These calculated values have been blurred a little, so none is exact

When an oxygen self-interstitial paired with a tin-on-hafnium substitution in monoclinic hafnium oxide is calculated with approximate DFT-HSE06, the (2+/+) charge transition level above the VBM is 1.16 eV.